Formula  Space group  Case  Method  Remark  Result
film of Cs2S (101) (Pnma) on Dy2O2Te (103) (I4/mmm)  -  -  ML-r²SCAN+rVV10  this method failed a lab check  work of separation W_sep 0.51 J m-2
Ba3Cd14Ge14As9P21  No. 5  phosphorus on the cadmium site  ML-HSE06  further charges may be stable  (+1/0) CTL above the VBM 0.81 eV
Ag2BaS2 (0001) (P-3m1)/BaCO3 (001) (Pnma) heterostructure  -  -  ML-r²SCAN+rVV10 with HSE06 band edges  -  VBM of Ag2BaS2 relative to BaCO3 1.50 eV
NbGa  P21/m  (10-2) surface  ML-GGA-PBEsol  -  work function Φ 4.45 eV
Fe5Lu3  P63/mcm  -  ML-r²SCAN+rVV10  -  E_f -0.01 eV atom⁻¹
Ag2BiSbS4  No. 74  neutral sulfur vacancy defect, S-rich  ML-r²SCAN+rVV10  -  E_f 1.42 eV
MgAs2Cl2  P-3m1  Cl vacancy, in the growth that favours it most  ML-r²SCAN with HSE06 band edges  further charges may be stable  defect formation energy with EF halfway between the VBM and CBM 1.45 eV
K2LaLiSe4  No. 10  -  ML-r²SCAN+rVV10  -  me* 0.59 mₑ